* P4/mmm MnPt(101) on Pmn21 Cu2ZnSiS4(010): ML-r2SCAN+rVV10 with HSE06 band edges (remark: this method failed a lab check) Schottky barrier height for electrons 1.5 eV
* Pm-3m AuZn(100) on I4/mcm KInTe2(110): ML-r2SCAN+rVV10 with HSE06 band edges (remark: this method failed a lab check) Schottky barrier height for electrons 0.3 eV
* I4/mcm Mo5Si3(101) on P42/mnm SnO2(101): ML-r2SCAN+rVV10 with HSE06 band edges (remark: this method failed a lab check) Schottky barrier height for electrons -0.2 eV
* TiAl3 (001) deposited on Cu2CdSnS4 (001): ML-r2SCAN+rVV10 with HSE06 band edges (remark: this method failed a lab check) Schottky barrier height for electrons 0.3 eV
* I4/mmm Gd2BiO2(103) on Pmc21 ScAlN2(010) [wurtzite (10-10)]: ML-r2SCAN+rVV10 with HSE06 band edges (remark: this method failed a lab check; 4f levels left out) Schottky barrier height for electrons 2.2 eV
* Pd4S (100) deposited on rhombohedral Ga2O3 (0001): ML-r2SCAN+rVV10 with HSE06 band edges (remark: this method failed a lab check) Schottky barrier height for electrons 1.9 eV
* Zr3Al3C5 (0001) deposited on SrF2 (111): ML-r2SCAN+rVV10 with HSE06 band edges (remark: this method failed a lab check) Schottky barrier height for electrons 1.6 eV
* La2BiO2 (103) deposited on SrN2O6 (100): ML-r2SCAN+rVV10 with HSE06 band edges (remark: this method failed a lab check) Schottky barrier height for electrons 0.7 eV
* C2/m TaAs2(20-1) on I-42d ZnGeAs2(110): ML-r2SCAN+rVV10 with HSE06 band edges (remark: this method failed a lab check) Schottky barrier height for electrons 0.5 eV
* MoN (10-10) deposited on Bi2TeO6 (111): ML-r2SCAN+rVV10 with HSE06 band edges (remark: this method failed a lab check) Schottky barrier height for electrons 0.1 eV
* Ti5Si4 (101) deposited on Ca3WO6 (010): ML-r2SCAN+rVV10 with HSE06 band edges (remark: this method failed a lab check) Schottky barrier height for electrons 0.4 eV
* ZrW2 (110) deposited on Ba2SnO4 (001): ML-r2SCAN+rVV10 with HSE06 band edges (remark: this method failed a lab check) Schottky barrier height for electrons 0.3 eV
* Al (100) deposited on Li3Sb (100): ML-r2SCAN+rVV10 with HSE06 band edges (remark: this method failed a lab check) Schottky barrier height for electrons 0.8 eV
* AuSn4 (001) deposited on SrS (100): ML-r2SCAN+rVV10 with HSE06 band edges (remark: this method failed a lab check) Schottky barrier height for electrons 1.3 eV
* I4/mmm Y2BiO2(001) on P42/mnm MgF2(101), fit 2: ML-r2SCAN+rVV10 with HSE06 band edges (remark: this method failed a lab check) Schottky barrier height for electrons 2.3 eV
* Pb (111) deposited on AgIn5Se8 (001): ML-r2SCAN+rVV10 with HSE06 band edges (remark: this method failed a lab check) Schottky barrier height for electrons -0.3 eV
* Cd (10-10) deposited on Zn2PN3 (100): ML-r2SCAN+rVV10 with HSE06 band edges (remark: this method failed a lab check) Schottky barrier height for electrons 2.2 eV
* Ir (100) deposited on AgGaSe2 (110): ML-r2SCAN+rVV10 with HSE06 band edges (remark: this method failed a lab check) Schottky barrier height for electrons 0.1 eV
* P4/mbm Nb3B2(100) on Pbca PdSe2(001): ML-r2SCAN+rVV10 with HSE06 band edges (remark: this method failed a lab check) Schottky barrier height for electrons 0.4 eV
* TiN (100) deposited on BaCu2S2 (001): ML-r2SCAN+rVV10 with HSE06 band edges (remark: this method failed a lab check) Schottky barrier height for electrons 0.9 eV
* Bi2Ru2O7 (100) deposited on SrSb2O6 (11-20): ML-r2SCAN+rVV10 with HSE06 band edges (remark: this method failed a lab check) Schottky barrier height for electrons 1.4 eV
* Fe2B (101) deposited on BiCuS2 (001): ML-r2SCAN+rVV10 with HSE06 band edges (remark: this method failed a lab check) Schottky barrier height for electrons 0.1 eV
* Sb (0001) deposited on hexagonal BN (0001): ML-r2SCAN+rVV10 with HSE06 band edges (remark: this method failed a lab check) Schottky barrier height for electrons 2.9 eV
* ZrTe2 (0001) deposited on KMgF3 (110): ML-r2SCAN+rVV10 with HSE06 band edges (remark: this method failed a lab check) Schottky barrier height for electrons 4.1 eV